Task: estimate the ML-r2SCAN+rVV10 result for K6Sn3As5 (021) (Pmmn, No. 59).
Answer: IP 2.7 eV

Q: What does ML-DFT (r2SCAN) give for CuInW2O8 (10-1) (C2/c, No. 15)?
A: The IP is 5.4 eV.

Q: What does ML-DFT (r2SCAN) give for CaTa2O6 (10-11) (P-31m, No. 162)?
A: The IP is 7.6 eV.

Task: estimate the ML-r2SCAN+U+rVV10 result for the (100) surface of Y4PbO8 (Cmm2).
Answer: IP 5.5 eV

Task: estimate the ML-r2SCAN+rVV10 result for the (010) surface of BaBeGaS3 (Aem2).
Answer: IP 4.8 eV

Task: estimate the ML-DFT (r2SCAN) result for Sc15In32GaO72 (0001) (P3, No. 143).
Answer: IP 6.5 eV

Task: estimate the ML-DFT (r2SCAN) result for the (11-20) surface of Al6TeO12 (P6).
Answer: IP 6.7 eV

Task: estimate the ML-r2SCAN+U+rVV10 result for NiS2O7 (110) (C2/c, No. 15).
Answer: IP 9.0 eV

Task: estimate the ML-DFT (r2SCAN) result for Li2UNpN4 (116) (I-4m2, No. 119).
Answer: IP 2.7 eV

Q: What does ML-DFT (r2SCAN) give for the (001) surface of Pt4Sc3Cr2Mn3O16 (P21)?
A: The IP is 5.1 eV.

Q: What does ML-DFT (r2SCAN) give for the (01-15) surface of Nd4Si3S12 (R3c) (remark: 4f levels left out)?
A: The IP is 6.0 eV.

Task: estimate the ML-DFT (r2SCAN) result for the (001) surface of Ag8InAl6MoCl32 (P-1).
Answer: IP 6.4 eV

Q: What does ML-DFT (r2SCAN) give for MnPdF6 (01-15) (R-3, No. 148)?
A: The IP is 7.8 eV.

Q: What does ML-r2SCAN+rVV10 give for the (100) surface of BeCdTe2 (Cmmm)?
A: The IP is 5.5 eV.

Task: estimate the ML-DFT (r2SCAN) result for the (012) surface of Ba6Mo5AsO24 (P-1).
Answer: IP 6.1 eV

Task: estimate the ML-DFT (r2SCAN) result for the (001) face of LiZrO(AsO4) (Pnma, No. 62).
Answer: IP 6.8 eV